Approximate values from a learned model for materials that may not exist:

We ran ML-r²SCAN+rVV10 on Fm-3m LiCl(100) on Ama2 Sr2SnS4(010) and found that its interface dipole potential step ΔV is 0.3 eV.

We ran ML-r²SCAN+rVV10 on the hexagonal Er(0001)/tetragonal Ba2ZrO4(001) interface and found that its interface dipole potential step ΔV is 3.3 eV.